At the ML-PBEsol + SOC level, Mn3Si [C2/m] shows a bulk resistivity at room temperature of 78 μΩ cm.

At the ML-r²SCAN level, K2ZnGeTeS3 [Cm] shows a static dielectric constant κ of 8.8.

According to ML-r2SCAN+rVV10 with HSE06 band edges, the TeO2(100)–Bi(0001) interface has an n-type Schottky barrier height of 1.74 eV.

At the ML-HSE06 level, Cs4Pt2PdF12 [I41/amd] shows an electronic contribution to the dielectric constant of 2.44.

According to ML-HSE06, the Zr3WN6(010) surface [Iba2] (from the bulk band edges) has an ionisation energy of 6.36 eV.

According to ML-r2SCAN+rVV10, the MgVSe2(101) surface [Pmma] has an ionisation energy of 3.98 eV.

According to ML-r2SCAN+rVV10 with HSE06 band edges, K2Se3(100) covered by hexagonal BN(0001) has a valence band offset ΔEv (positive if lower in K2Se3) of -1.07 eV.

According to ML-r2SCAN+rVV10, BL CoPS3 (remark: this method failed a lab check) has an interfacial work of separation of 0.294 J m⁻².

At the ML-r2SCAN with HSE06 band edges level, WN on top of α-Ga2O3(0001) (remark: this method failed a lab check) shows an n-type Schottky barrier height of 1.04 eV.

According to ML-r2SCAN+rVV10, BaZrO3(110)/InGaP2(100) [zincblende (110)] (remark: this method failed a lab check) has a separation work of 1.40 J m⁻².

At the ML-r²SCAN level, Li4LaY3Se4O4 [P-1] shows a hole mass of 1.01 mₑ.

According to ML-r2SCAN+U, Mn2FeRuO6 [R-3] (at 300 K) has an isotopically pure lattice thermal conductivity of 5.3 W/m·K.

At the ML-r²SCAN level, the Al2RuO5(010) surface [Pnna] shows a surface energy σ of 1.39 J m⁻².

According to ML-HSE06, the Li2TcCl6(11-21) surface [P-31m] (from the bulk band edges) has an ionisation energy of 8.23 eV.

According to ML-RPBE, the Fe3Co13(111) surface [Amm2] has an E_ads(N) from RPBE of -0.35 eV.

At the ML-r²SCAN level, Cd on top of GaP(001) shows an interfacial energy σ of 0.70 J m⁻².